| formula | space group | method | predicted band gap [eV] |
|---|---|---|---|
| monoclinic Pb3O2(SO4) (dibasic lead sulfate) | P21/c | ML-HSE06 | 4.16 |
| triclinic AgAsCa5In4Se2Te6 | P1 | ML-HSE06 | 1.37 |